Estimates for ideal, clean interfaces

## cubic PbSe(111) on a rhombohedral MgTiO3(0001) substrate
ML-r²SCAN+rVV10 results
work of separation per unit area: 0.83 J m-2

## orthorhombic Pd2B(101) on a cubic Nb3Pt(110) substrate
ML-r²SCAN+rVV10 results
work of separation per unit area: 4.16 J m-2